Estimates, from a fitted model

Columns: ML-estimated formation enthalpy [eV atom⁻¹]; ML-estimated total thermal conductivity [W/(m K)]; ML-estimated highest optical phonon frequency [cm^-1]
K2Co2NiPbF12 | -2.43, 1.39, 560
Er1.5Tm0.5Te4O11 | -2.01, 1.17, 800
TaAg3Cl8 | -1.09, 0.357, 340
Ti5Tl2O11 | -2.86, 1.85, 910
MnAu12 | -0.04, 77, 160
MgGe2 | -0.12, 10.7, 270
La(HS)3 (#176) | -1.06, 1.76, 2300
Cu2.49Ge1.51 | -0.01, 44.8, 260
Tl3H2Br11 | -0.49, 0.419, 1100
Co2NiSn | -0.10, 50, 240
Ru0.92Rh0.08S1.9 | -0.68, 14.7, 460
LiAl3F10 | -3.81, 5.3, 750
Gd2BaO4 | -3.56, 1.76, 590
Sc5In3 | -0.53, 3.31, 250
CoCuO3 | -0.97, 7.8, 630
GdV2Ge | -0.51, 11.0, 280